Cu2SiTeSe2 (space group No. 44); ML-r²SCAN + SOC; electronic band gap at the r2SCAN+SOC level: 0.24 eV
Ba11As4Se5 (space group No. 1); ML-r²SCAN + SOC; electronic band gap at the r2SCAN+SOC level: 1.25 eV
Sc2PaNbO8 (space group No. 65); ML-r²SCAN + SOC; electronic band gap at the r2SCAN+SOC level: 2.93 eV
Na2TlVSe4 (space group I-42m); ML-r²SCAN + SOC; electronic band gap at the r2SCAN+SOC level: 1.31 eV